A fitted model's guesses for possibly hypothetical materials (not calculations)

InGa3N4 (space group P-43m) by ML-GW (G0W0@r2SCAN) → estimated smallest direct gap 2.23 eV
Mg4 Nb2 O9 (space group Cc) by ML-DFT-HSE06 → estimated smallest direct gap 5.21 eV
Ca1 Fe1 Nb4 O14 V1 (space group P1) by ML-r2SCAN+U → estimated smallest direct gap 1.15 eV
K3Na6Al2Ga3O12 (space group P4mm) by ML-DFT-r2SCAN → estimated smallest direct gap 3.25 eV
Ag2 O1 (space group Pnn2) by ML-DFT-HSE06 → estimated smallest direct gap 1.01 eV
Ag2 Ge1 Hg1 O2 S2 (space group C2) by ML-DFT-r2SCAN → estimated smallest direct gap 0.69 eV
Sr2HgAs2 (space group Pbcn) by ML-r2SCAN+rVV10 → estimated smallest direct gap 0.61 eV
As2 Si1 Sr1 (space group P2$_{1}$2$_{1}$2$_{1}$) by ML-r2SCANh → estimated smallest direct gap 1.66 eV
Al2 Sr1 Te4 (space group P2$_{1}$/c) by ML-DFT-HSE06 → estimated smallest direct gap 2.57 eV
C$_{5}$H$_{6}$Br$_{2}$HgI$_{2}$O$_{2}$ (space group P-1) by ML-DFT-HSE06 → estimated smallest direct gap 3.51 eV
Ba1 Cl1 Mn1 O2 (space group Cmcm) by ML-DFT-HSE06 → estimated smallest direct gap 4.60 eV
Cl2 H21 Mn13 P1 (space group P3$_{2}$21) by ML-DFT-HSE06 → estimated smallest direct gap 2.90 eV
C$_{2}$H$_{6}$MnO$_{6}$V$_{2}$ (space group P-1) by ML-r2SCAN+rVV10 → estimated smallest direct gap 1.44 eV
SbCu4Ti2TaO12 (space group P1) by ML-r2SCAN+U → estimated smallest direct gap 0.84 eV
Bi2 Li1 O8 U1 (space group F222) by ML-DFT-HSE06 → estimated smallest direct gap 1.70 eV
BeZnCo2Cl8 (space group P3m1) by ML-r2SCAN+U+rVV10 → estimated smallest direct gap 3.06 eV
As4 Rb4 Sr2 Ti1 (space group Cmc2$_{1}$) by ML-DFT-HSE06 → estimated smallest direct gap 1.82 eV
C$_{22}$H$_{14}$S$_{4}$O$_{4}$ (space group P-1) by ML-r2SCAN+rVV10 → estimated smallest direct gap 1.12 eV
Li3 Lu3 O26 Se6 Si1 (space group P-3) by ML-DFT-r2SCAN → estimated smallest direct gap 4.48 eV
B4 Fe3 In1 O16 Pb4 (space group P-1) by ML-r2SCAN+U → estimated smallest direct gap 2.40 eV
Ge1 In2 Te4 (space group P4/nbm) by ML-DFT-HSE06 → estimated smallest direct gap 1.22 eV
Gd1 K3 Pu2 Te6 (space group C2/m) by ML-r2SCAN+rVV10 → estimated smallest direct gap 0.80 eV
BaMgVF6 (space group P-31c) by ML-DFT-HSE06 → estimated smallest direct gap 3.50 eV
GaU2(SbTe4)3 (space group R-3c) by ML-r2SCAN+U → estimated smallest direct gap 0.56 eV
K6 Mg1 O4 (space group P6$_{3}$mc) by ML-DFT-r2SCAN → estimated smallest direct gap 2.39 eV
Hf16 Mo1 N32 Ti7 (space group Immm) by ML-DFT-r2SCAN → estimated smallest direct gap 0.43 eV
Na5 Ni1 O4 (space group Aea2) by ML-r2SCAN+U → estimated smallest direct gap 1.59 eV
Bi2 O5 S1 (space group P-1) by ML-r2SCAN+rVV10 → estimated smallest direct gap 2.80 eV
Mg2 S8 Ti1 Y3 (space group R-3m) by ML-DFT-HSE06 → estimated smallest direct gap 2.04 eV
Ni2 O6 Sb1 Sc1 (space group R32) by ML-r2SCAN+U → estimated smallest direct gap 3.37 eV
Ba2 Cs3 Pa1 S6 (space group C2/m) by ML-r2SCAN+rVV10 → estimated smallest direct gap 2.40 eV
Ag1 B2 Fr1 Lu1 Na1 O6 (space group P2$_{1}$/c) by ML-DFT-r2SCAN → estimated smallest direct gap 3.09 eV